CdC4N2H4Cl2 (2L); ML-r2SCAN+rVV10 (remark: this method failed a lab check); work of separation: 0.323 J/m²
NiC2N2Se2 (2L); ML-r2SCAN+rVV10 (remark: this method failed a lab check); work of separation: 0.231 J/m²
ZrCl2 (P63/mmc); ML-r2SCAN+D4; shear modulus: 22.7 GPa
HfNa2O3 (P21/c); ML-HSE06; predicted band gap: 6.00 eV
Li6O5AsCl (F-43m); ML-HSE06; electronic permittivity: 2.62
GaGe2As (R3m); ML-r²SCAN; electronic permittivity: 14.2
GeSb3S6 (R3), (10-14) surface; ML-r2SCAN+rVV10; surface energy: 0.22 J/m2
BiZnSr3(31-2) surface (C2/m); ML-r2SCAN+rVV10; surface energy: 0.53 J/m2